Values estimated by a neural network for possibly hypothetical materials.

[ML-r2SCAN+rVV10] (1 1 0)-oriented SrNi3O6 surface [C2/m], from the bulk band edges: ionization energy = 5.3 eV
[ML-r2SCAN meta-GGA] SbO2 (diantimony tetroxide) [C2/c], (0 0 1) surface, from the bulk band edges: ionization energy = 6.7 eV
[ML-HSE06 hybrid DFT] (1 0 -2)-oriented Be2B2O5 surface [P-1], from the bulk band edges: ionization energy = 8.5 eV
[ML-r2SCAN+U] (11-20)-oriented BaW2O7 surface [P-3], from the bulk band edges: ionization energy = 7.7 eV